Properties predicted by machine learning

Formula	Space group	System	Method	Result
O₃SZn₄	#25	fluorine replacing oxygen (F_O)	ML-r2SCAN+rVV10, against HSE06's band edges	defect's deepest level, from the nearer band edge 0.280 eV
P6/mmm MgB2(10-11) on Pnma TiSi(001)	-	-	ML-r2SCAN+rVV10	contact potential -0.40 eV